Estimated by a model fitted to DFT

1. Ac$_{2}$O$_{3}$(0001) (P$\bar{3}$m1)/Ca$_{2}$Pt$_{3}$O$_{8}$(0001) (R$\bar{3}$m) interface: ML-estimated r²SCAN+rVV10 work of separation (WoS) 1.72 J m-2
2. I4/m Ti5Te4(100) on Fm-3m NaBr(110): ML-estimated r²SCAN+rVV10 (remark: this method failed a lab check: work of separation) work of separation (WoS) 0.21 J m-2
3. CuNbO$_{3}$(110) (C2/m)/TlSbTe$_{2}$(10$\bar{1}$4) (R$\bar{3}$m) interface: ML-estimated r²SCAN+rVV10 work of separation (WoS) 0.58 J m-2
4. MnGa(001) (P4/mmm)/TaB$_{2}$(10$\bar{1}$2) (P6/mmm) interface: ML-estimated r²SCAN+rVV10 work of separation (WoS) 4.46 J m-2